# Estimates from a network trained on simulations for materials that may not exist (not simulated directly)

Crystal, Functional, Remark, ρ [g/cm^3]
amorphous As8S33Te59, ML-r2SCAN+rVV10, a learned potential made the glass, 4.8
amorphous Ge36As25Se39, ML-r2SCAN+rVV10, a learned potential made the glass, 4.7
amorphous Co61Ga19Y20, ML-DFT (r2SCAN), a learned potential made the glass, 7.2
amorphous Si37Ti15W48, ML-DFT (r2SCAN), a learned potential made the glass, 11.6